Machine-learning estimates, not calculations

HfO2, P(O) diffusing via V(O) in the +1 charge state, monoclinic | ML-predicted HSE06 | hopping barrier for long-range diffusion: 2.61 eV